# A fitted model's guesses for real and hypothetical materials (not simulated directly)

We ran ML-r²SCAN on ZnTa2O5 in C2/c and found that its electronic contribution to the dielectric constant is 8.1. We ran ML-r2SCAN+rVV10 on Al3TlGe in P4mm and found that its bulk elastic modulus is 62 GPa. We ran ML-r2SCAN+rVV10 with HSE06 band edges on NiAl(110) on HfGeO4(112) (scheelite structure) and found that its electron Schottky barrier is 2.50 eV. We ran ML-r²SCAN on Ti2RuGa (211) in P4/mmm and found that its E_surf is 2.06 J m⁻². When KCr2As2S4 in P-3m1 is calculated with ML-r²SCAN, the shear modulus is 25.0 GPa. We ran ML-r2SCAN with hybrid band edges on the a-Lu0.7Mg0.3O1.35/4H-SiC insulator-semiconductor interface (remark: a learned potential made the glass; this method failed a lab check) and found that its conduction band offset (insulator relative to the semiconductor) is 0.01 eV. We ran ML-r²SCAN on La30Al4Bi6C3N2 in Fm-3m and found that its bulk elastic modulus is 47.5 GPa. When K3In2Te4 in P-1 is calculated with ML-r2SCAN+rVV10 (remark: without LO-TO splitting), the highest phonon wavenumber at q = 0 (without LO–TO splitting) is 194 cm⁻¹. When LaLu3Ti4O14 in R32 is calculated with ML-r²SCAN, the conduction-band effective mass is 2.72 m_0. When the (100) surface of CeAu4Cd2 in I4/mmm is calculated with ML-r²SCAN, the work function is 4.00 eV. We ran an ML model of a learned potential on glassy Si6As18Te17Se59 (at.%) and found that its mass density (ρ) is 4.33 g/cm^3. We ran ML-r²SCAN on Os3IrB4 in P-6m2 and found that its bulk elastic modulus is 358 GPa. We ran ML-r²SCAN on La4PbS2 in Cmcm and found that its shear modulus is 28.4 GPa. When F on the S site in ordered Mg0.2Zn0.8S in P3m1 (growth conditions most conducive to defect formation) is calculated with ML-r2SCAN with HSE06 band edges (remark: further charges may be stable), the formation energy ΔEf with the Fermi level at the center of the bandgap is 1.20 eV. We ran ML-r²SCAN on Zr8Ge3N2 in C2/m and found that its intraband plasma frequency is 2.37 eV. We ran ML-r²SCAN on cobalt monosilicide/InAlAs2(110) and found that its energy per unit interface area is 1.75 J m⁻². We ran ML-r2SCAN with HSE06 band edges on Sb on ZnO(10-10) (remark: this method failed a lab check) and found that its electron Schottky barrier is 0.10 eV. When MgRuAl2 in Fm-3m is calculated with ML-r²SCAN, the bulk elastic modulus is 134 GPa. We ran ML-r2SCAN+rVV10 on glassy Ge12Te31Se57 (at.%) (remark: a learned potential made the glass) and found that its energy of formation from the elements is 0.00 eV/atom. We ran ML-r2SCAN+U and HSE06 on KFe(HAsO3)2 in P63mc and found that its electronic contribution to the dielectric constant is 3.15. When RaMnCdN2 (11-3) in P2/c is calculated with ML-r²SCAN, the work function is 2.68 eV. We ran ML-r2SCAN+rVV10 on Y8MnAg2P2Se12 in I4122 and found that its shear modulus is 29.8 GPa. When Li6FeCo3B2O12 in C2/m is calculated with ML-r2SCAN+U, the electronic contribution to the dielectric constant is 4.47. When AgMg(110) on SnO2(110) (rutile structure) is calculated with ML-r2SCAN+rVV10 with HSE06 band edges, the electron Schottky barrier is -0.43 eV. When interstitial H in Zr3TiO8 in I-42m is calculated with ML-DD-RSH-CAM (remark: further charges may be stable), the (+1/0) donor level above the valence band is 4.56 eV. When MgMn3P4O17 in Pmn21 is calculated with ML-r2SCAN+U, the estimated band gap is 0.71 eV. When glassy (Ga2O3)0.449(SnO2)0.551 is calculated with ML-r²SCAN (remark: a learned potential made the glass), the static relative permittivity is 13.0. When CsTi2SbO6 in P63 is calculated with ML-r²SCAN (remark: without LO-TO splitting), the highest phonon wavenumber at q = 0 (without LO–TO splitting) is 878 cm⁻¹. When Pt5BiSi (111) in P4/mmm is calculated with an ML model of the study of adsorption in HSE06+D4 (starting from r2SCAN's structures), the sulfur adsorption energy E_ads at the HSE06-D4 level is -1.78 eV. We ran ML-r2SCAN+rVV10 on glassy Ta24Sb6S70 (at.%) (remark: a learned potential made the glass) and found that its energy of formation from the elements is -0.75 eV/atom. We ran ML-r2SCAN+rVV10 on the (201) surface of Ga3AsTe2Se in Cm and found that its E_surf is 0.59 J m⁻². We ran ML-HSE06 with spin–orbit coupling on the SiGe (87.5% Ge)/SiGe (37.5% Ge) interface grown on Si0.875Ge0.125(001) (remark: this method failed a lab check) and found that its conduction band offset (second layer relative to the first layer) is -0.20 eV.